Estimates from a network trained on simulations (not first-principles results):

When P2H6O in Pc is calculated with ML-r2SCAN+rVV10 (remark: without LO-TO splitting), the maximum zone-center phonon frequency (no LO-TO splitting) is 2840 1/cm.
We ran ML-HSE06 with spin–orbit coupling on In0.875Al0.125As/InP0.625Sb0.375 on InP(110) (remark: this method failed a lab check) and found that its CBO (InP0.625Sb0.375 − In0.875Al0.125As) is 0.26 eV.
We ran ML-DFT (r2SCAN) on W2MgLi2O8 in P-1 and found that its estimated energy band gap is 4.06 eV.
When a B1 LiF(100)/orthorhombic Sc2Se3(001) junction is calculated with ML-r2SCAN+rVV10 with HSE06 band edges, the VBO (LiF − Sc2Se3) is -5.51 eV.